# ML estimates for real and hypothetical materials

Crystal & Space group & Case & Method & Tunnelling percent of conductivity \\
\hline
Pt$_{2}$PdCrO$_{6}$ & Cmmm & 300 K & ML-DFT-r2SCAN & 0 \\